Predictions of a model fitted to DFT

Ru2MgGe [Amm2, no. 38] by ML-r²SCAN => predicted bandgap 0.00 eV
ZnScAlGeAs4 [I-4] by ML-r2SCANh => predicted bandgap 1.68 eV
YMg15Ta10Pt4 [P-6m2, no. 187] by ML-r²SCAN => predicted bandgap 0.00 eV
Mn2HgSi3 [P21/c] by ML-r²SCAN => predicted bandgap 0.00 eV
Sc4KSeI4 [P2/m, no. 10] by ML-r²SCAN => predicted bandgap 0.00 eV
Mg2Ta3Tl6Ga3S17 [Pc] by ML-r²SCAN => predicted bandgap 2.30 eV
Sr3VO5 [P21/m] by ML-r²SCAN => predicted bandgap 0.63 eV
RaCdSiS4 [Ama2, no. 40] by ML-TASK => predicted bandgap 4.32 eV
Nb2BRh6 [Cmc21] by ML-r²SCAN => predicted bandgap 0.00 eV
BeCdZn2P4 [Pc, no. 7] by ML-r²SCAN => predicted bandgap 0.93 eV
NiIrAs6 [C2/m, no. 12] by ML-r²SCAN => predicted bandgap 0.00 eV
AcLa2Pd4RhAu [Pm, no. 6] by ML-r²SCAN => predicted bandgap 0.00 eV
BaCuFeO3 [Ima2, no. 46] by ML-r2SCAN+U => predicted bandgap 1.74 eV
Na8CuH12Ru [P3m1, no. 156] by ML-r2SCANh => predicted bandgap 2.60 eV
Sc5TiCu6 [C2/m, no. 12] by ML-r²SCAN => predicted bandgap 0.00 eV
Ca2Ag3Al4Sb [P-4m2] by ML-r²SCAN => predicted bandgap 0.00 eV